Machine-learning estimates for known or invented materials (not calculations).

Calculations on I4/mmm TaNi2(110) on Fm-3m NbN(100) with ML-r²SCAN+rVV10 (remark: this method failed a lab check) yield a work of separation of 3.17 J/m².
Calculations on the CdCl2(0001)/NdAlO3(10-14) interface with ML-r²SCAN+rVV10 (remark: this method failed a lab check) yield a work of separation of 0.31 J/m².
Calculations on the ZrW2(111)/Ge(111) interface with ML-r²SCAN+rVV10 (remark: this method failed a lab check) yield a work of separation of 3.94 J/m².
With ML-r²SCAN+rVV10, we obtain for the HfIr3(111)/CuAl2(211) interface (remark: this method failed a lab check) a work of separation of 4.54 J/m².